| Formula | Space group | System | Method | Remark | Formation energy with the Fermi level at midgap [eV] |
|---|---|---|---|---|---|
| MnCa<sub>3</sub>Sr<sub>2</sub>Ge<sub>3</sub> | No. 11 | Sr<sub>i</sub> center, in the growth that favours it most | ML-r2SCAN with HSE06 band edges | further charges may be stable | 2.7 |